Estimates, from a fitted model

For each compound: ML-estimated lattice constant a [Å]; ML-estimated heat of formation [eV atom⁻¹]
I-42d Mn15P26 is 6.71, -0.44
R32 DyGa3(BS3)4 is 11.80, -0.9
Fd-3m Zn0.73Fe1.27CrO4 is 8.11, -2.0
R-3m Zr3Na2OF12 is 6.55, -3.8
P4_2/mnm PRhO4 is 5.518, -1.8
Fd-3m CsMnFeBr6 is 10.36, -1.2
Im-3m Cu0.9Pd0.1 is 7.35, -0.06
R-3m Bi1.98Y0.02Te3 is 4.378, -0.18